melt-quenched amorphous La-Ti-Ga-Si-O (cation ratio La:Ti:Ga:Si = 55:17:14:14)
functional: ML-r2SCAN with HSE06's shift
remark: a learned potential made the glass; this method failed a lab check
predicted E$_g$ (Tauc): 4.78 eV